These calculated values have been blurred a little, so none is exact.

The approximate HSE06 value of the pair binding energy for EF at the VBM (energy cost of separating the pair) for a nearest-neighbor As_Ga–V_Ga pair in zinc-blende gallium(III) arsenide (remark: As_Ga–v_Ga(+1) can rearrange into a lower defect; As_Ga–v_Ga can rearrange into a lower defect; v_Ga can rearrange into a lower defect) is about 0.8 eV.
We consider a nearest-neighbor V_O–V_Si pair in α-quartz silicon dioxide (P3221, no. 154) (remark: a lower state of v_O–v_Si(+2) may be missing; v_O–v_Si(+2) may not be converged), for which the approximate HSE06 pair binding energy for (V_O–V_Si)^+2 formed from V_O^+2 + V_Si^0 (energy cost of separating the pair) is 3.63 eV.
Evaluating the pair binding energy for (Nb_Zr–F_i)^+2 formed from Nb_Zr^+1 + F_i^+1 (energy cost of separating the pair) for a nearest-neighbor Nb_Zr–F_i pair in baddeleyite (zirconium oxide) (remark: Nb_Zr–F_i(+2) can rearrange into a lower defect; Nb_Zr–F_i(+2) is lower with its parts further apart; Nb_Zr–F_i can rearrange into a lower defect; the host may rearrange around Nb_Zr–F_i(+2); F_i(+1) can rearrange into a lower defect; F_i can rearrange into a lower defect) with approximate r2SCAN gives -0.30 eV.
As for a vacancy of Ga next to interstitial H in wurtzite GaN (P63mc), the pair binding energy for (V_Ga–H_i)^0 formed from V_Ga^-1 + H_i^+1 (energy cost of separating the pair) with approximate HSE06 comes out at about 3.32 eV.
Based on approximate HSE06, the pair binding energy for (Nb_Hf–H_i)^-1 formed from Nb_Hf^0 + H_i^-1 (energy cost of separating the pair) for a nearest-neighbor Nb_Hf–H_i pair in monoclinic hafnium dioxide is estimated at about 0.6 eV.
Result for a nearest-neighbor Hf_Si–V_Si pair in α-quartz silicon dioxide (P3221, no. 154) (remark: Hf_Si–v_Si can rearrange into a lower defect), approximate r2SCAN level, pair binding energy for (Hf_Si–V_Si)^0 formed from Hf_Si^0 + V_Si^0 (energy cost of separating the pair): 2.4 eV.
